Approximate values from a learned model for real and hypothetical materials

compound & space group & system & theory & remark & result \\
\hline
hexagonal bismuth sulfide chloride & P6_3mc & - & ML-r²SCAN+rVV10 and r²SCAN & - & abs(dh) 8.60 pC/N \\
amorphous Ni77Ir16Al4P3 & - & - & ML-r²SCAN & a learned potential made the glass & mean bond distance 2.514 Å \\
trigonal OS2Sr3 & P-3m1 & 300 K & ML-r²SCAN+rVV10 & - & lattice thermal conductivity at a grain size of 100 nm 3.26 W m⁻¹ K⁻¹ \\
Rh2IrPd & R-3m & - & ML-r²SCAN & - & N(EF) 1.22 per eV per atom \\
CaBe7O8 & P3m1 & - & ML-r²SCAN & - & bandgap pressure coefficient αP 26 meV/GPa \\
orthorhombic CoPd2 & Immm & - & ML-r²SCAN & - & imaginary part of the interband dielectric function at 1.25 eV 37.0 \\
trigonal Mn9NbTa2 & P3m1 & - & ML-r²SCAN & - & optical reflectivity R at 650 nm 57.3 % \\
tetragonal Ni2ScZn & P4/mmm & - & ML-r²SCAN & - & imaginary part of the interband dielectric function at 1.25 eV 20.4 \\
Na2CaNiP2O7F2 & Pbcn & - & ML-r²SCAN+U & - & c-axis hole effective mass 11.4 mₑ \\
Ra3Sr2Zn3H16 & P-1 & - & ML-r²SCAN+SOC & - & r²SCAN energy gap with spin-orbit interaction 3.45 eV \\
triclinic Bi2Cl7Cs & P-1 & - & ML-r²SCAN+rVV10 & - & highest LO phonon frequency at Γ 282 cm^-1 \\
fluorite-type lead(IV) oxide & - & (211) face & ML-r²SCAN & - & estimated Eg,surf 0.11 eV \\
V(110)/MoB2(10−14) stack & - & - & ML-r²SCAN+rVV10 & - & metal–substrate distance 1.62 Å \\
trigonal BaO5Ru2 & P3m1 & - & ML-r²SCAN & - & optical reflectivity R at 450 nm 19.8 % \\
trigonal Al5Ge3Pd6Ta3Y3 & P3m1 & - & ML-r²SCAN & - & resistivity scaling figure of merit ρλ for the best axis 29.0 ×10⁻¹⁶ Ω m² \\
rhombohedral Nb3W2Zn25 & R3m & - & ML-r²SCAN & - & smallest principal value of unscreened ħω_p 2.67 eV \\